Estimates, from a fitted model

For each compound: ML-estimated band gap [eV]; ML-estimated highest optical phonon frequency [cm⁻¹]; ML-estimated formation enthalpy [eV/atom]
ZnCdSO | 2.5 490 -1.20
Cu0.95Li0.05TaN2 (copper lithium tantalum nitride) | 1.6 810 -0.66
K3BaLi7Te6 | 2.9 330 -1.29
Mg3PN | 1.6 540 -0.90
Sr2As2O7 | 4.8 930 -2.39
AgNb3Se2O12 | 3.0 980 -1.96
InP0.94As0.06 | 1.3 320 -0.35
Sr0.2Ba1.8NdTaO6 | 4.4 800 -3.42